# Neural-network predictions for materials that may not exist (not first-principles results)

- trigonal Be₂MgN₂ (0001) surface (P-3m1): ML-r2SCAN+rVV10 ionization energy 4.49 eV